Machine-learning estimates, not calculations

rhombohedral AlF3 (11-20) with a cubic CaSe (100) overlayer / ML-predicted r2SCAN+rVV10 / work of separation: 0.63 J/m^2
Pm-3m MgAu(111) on P63/mcm Hf5Si3(0001) / ML-predicted r2SCAN+rVV10 / work of separation: 3.54 J/m^2
F-43m BeSe(110) on Pa-3 MgSe2(110) / ML-predicted r2SCAN+rVV10 / work of separation: 0.55 J/m^2
hexagonal WS2 (0001) with a trigonal TiSe2 (0001) overlayer / ML-predicted r2SCAN+rVV10 (remark: this method failed a lab check: work of separation) / work of separation: 0.3 J/m^2
rutile-type MgF2 (100) with a Mo (110) overlayer / ML-predicted r2SCAN+rVV10 (remark: this method failed a lab check: a work of adhesion's change between two substrates) / work of separation: 0.62 J/m^2
P63/mmc V2GaC(0001) on Fm-3m RbCl(100) / ML-predicted r2SCAN+rVV10 (remark: this method failed a lab check: work of separation) / work of separation: 0.45 J/m^2
anti-CdI2-type Ta2C (01−12) with a Zr (0001) overlayer / ML-predicted r2SCAN+rVV10 (remark: this method has passed no lab check, and failed one on pairs that react) / work of separation: 3.98 J/m^2
hexagonal Nb3Te4 (10-10) with a cubic ThN (110) overlayer / ML-predicted r2SCAN+rVV10 / work of separation: 2.25 J/m^2
cubic KHgF3 (100) with a tetragonal Ti4O5 (001) overlayer / ML-predicted r2SCAN+rVV10 (remark: this method failed a lab check: work of separation) / work of separation: 3.71 J/m^2
R-3m KErS2(10-14) on F-43m AlAs(110) / ML-predicted r2SCAN+rVV10 / work of separation: 0.69 J/m^2
monoclinic Y2Si2O7 (110) with a cubic Nb3Ge (100) overlayer / ML-predicted r2SCAN+rVV10 (remark: this method failed a lab check: work of separation) / work of separation: 1.31 J/m^2
Fm-3m Cu(100) on Pnma FeB(110) / ML-predicted r2SCAN+rVV10 / work of separation: 3 J/m^2
trigonal Er2O2Se (01-11) with a cubic Si (111) overlayer / ML-predicted r2SCAN+rVV10 / work of separation: 1.47 J/m^2
P63/mmc BaAgP(11-20) on Fd-3m MgAl2O4(110) / ML-predicted r2SCAN+rVV10 / work of separation: 1.22 J/m^2
tetragonal K2PtCl4 (001) with a M-LiTa3O8 (110) overlayer / ML-predicted r2SCAN+rVV10 / work of separation: 0.25 J/m^2
Im-3m Li(110) on Pnma GdGaO3(110) / ML-predicted r2SCAN+rVV10 (remark: this method failed a lab check: work of separation) / work of separation: 1.91 J/m^2